Surrogate-model predictions

At the ML-estimated HSE06 level, Al on Hf's site next to In on Hf's site in HfZrO4 [Pc] (an ordered alloy) shows a Fermi-level-dependent binding energy at the host's own trapped hole's level of 1.01 eV. At the ML-HSE06 level, one Ti atom in place of a host Sn atom in the first coordination shell of Al occupying one Sn site in litharge-type SnO shows a binding energy for Al_Sn(+1) + Ti_Sn(0) → Al_Sn–Ti_Sn(+1) of -0.01 eV. At the ML-HSE06 level, the first-neighbour pair formed by one Ag atom in place of a host B atom and Ge at a site normally held by B in h-BN [P63/mmc] shows an energy gain upon Ag_B(-2) + Ge_B(-1) → Ag_B–Ge_B(-3) of -0.69 eV. At the surrogate HSE06 level, a C atom at an interstitial site paired with a Li interstitial in wurtzite AlN [P63mc] shows a binding energy (positive if they attract) (C_i(+4) + Li_i(+1) → C_i–Li_i(+5)) of -1.64 eV. According to ML-estimated DFT-HSE06, vanadium at the C position complexed with F in an interstitial position in 4H-SiC [P6_3mc] has an association energy for vanadium_C⁰ + F_i¹⁻ -> (vanadium_C-F_i)¹⁻ (positive means attraction) of 0.94 eV. At the ML-predicted HSE06 level, a vacant In site as a nearest neighbour of the Fe_In substitutional defect in InGaZnO4 [P2/m] (an ordered alloy) shows a Fermi-level-dependent binding energy at the valence band's top of 0.6 eV. At the ML-estimated HSE06 level, indium on the oxygen site next to phosphorus in place of one oxygen atom in bixbyite In2O3 shows a binding energy (positive if they attract) (In_O(+1) + P_O(-1) → In_O–P_O(0)) of 1.87 eV. At the estimated HSE06 level, the Mn_Zr-O_i pair in monoclinic ZrO2 shows a charge-conserving binding energy for Mn_Zr(-1) + O_i(-2) → Mn_Zr–O_i(-3) of 0.04 eV. At the surrogate HSE06 level, the Ag_Hf-V_Hf complex in ferroelectric orthorhombic HfO2 shows an association energy for Ag_Hf(-2) + v_Hf(-4) → Ag_Hf–v_Hf(-6) of -0.5 eV. At the estimated HSE06 level, a Ge atom occupying a Sn site beside substitutional Ca on the Sn sublattice in rutile SnO2 [P42/mnm] shows a complex binding energy for total charge 0 of 0.61 eV. According to surrogate HSE06, the Cl_As-Hf_In complex in In0.5Ga0.5As, with In and Ga in alternate (001) planes (the real alloy is mostly random) has a binding energy with pair and constituents neutral of 0.31 eV. At the estimated HSE06 level, the V_Al-Li_i complex in θ-Al2O3 shows a complex binding energy for total charge -2 of 3.39 eV. At the estimated HSE06 level, a complex of B in place of one C atom and substitutional Li on the C sublattice in cubic diamond (C) shows a binding energy (positive if they attract) (B_C(-1) + Li_C(+1) → B_C–Li_C(0)) of 2.2 eV. At the ML-predicted HSE06 level, the 1NN complex of one Mn atom in an interstitial position with As substituting for Si in silicon shows a pair binding energy at total charge +1 of 0.08 eV. At the ML-HSE06 level, the Ti_Ge-Mn_i complex in quartz-type GeO2 shows a binding energy for E_F pinned at mid-gap of 0.24 eV. According to ML-predicted HSE06, B on Si's site next to Y on Si's site in low quartz (SiO2) has a binding energy (positive if they attract) (B_Si(-1) + Y_Si(-1) → B_Si–Y_Si(-2)) of -0.58 eV. At the estimated HSE06 level, the Mg_Ga-Nb_Ga complex in β-Ga2O3 [C2/m] shows a binding energy with pair and constituents neutral of 3.33 eV. According to ML-estimated HSE06, the nearest-neighbour pair of an interstitial Be atom and one Si atom in place of a host Ga atom in wurtzite GaN has a binding energy of the complex formed via Si_Ga(+1) + Be_i(+2) → Si_Ga–Be_i(+3) of -0.97 eV. At the estimated HSE06 level, an Al atom occupying a Mo site paired with Ge substituting for Mo in bulk 2H-MoS2 shows a defect-pair binding energy for Al_Mo(-2) + Ge_Mo(-1) → Al_Mo–Ge_Mo(-3) of -0.3 eV. According to surrogate HSE06, substitutional Cl on the Se sublattice beside Ca on the Zn site in zinc-blende ZnSe has a binding energy of the complex formed via Ca_Zn(0) + Cl_Se(+1) → Ca_Zn–Cl_Se(+1) of 0.3 eV. At the estimated HSE06 level, La on Sr's site next to Li on Sr's site in tetragonal SrTiO3 [I4/mcm] shows a binding energy (positive if they attract) (La_Sr(+1) + Li_Sr(0) → La_Sr–Li_Sr(+1)) of -0.11 eV. According to ML-estimated HSE06, a complex of a Te substitutional and an interstitial vanadium atom in diamond-cubic Ge [Fd-3m] has a complex binding energy (Te_Ge[2+] + vanadium_i[0] -> (Te_Ge–vanadium_i)[2+], isolated defects minus complex) of 0.27 eV. At the ML-estimated HSE06 level, a Cr interstitial next to a Cu atom at an interstitial site in zinc-blende GaP shows a binding energy (positive if they attract) (Cr_i(+1) + Cu_i(+1) → Cr_i–Cu_i(+2)) of -0.02 eV. At the surrogate HSE06 level, the Mg_Cu-Be_i pair in cuprite Cu2O shows a defect-pair binding energy for Mg_Cu(+1) + Be_i(0) → Mg_Cu–Be_i(+1) of 0.74 eV. At the ML-estimated HSE06 level, the first-neighbour pair formed by As occupying one In site and a vacancy on the P sublattice in zinc-blende InP shows a neutral binding energy of 1.36 eV.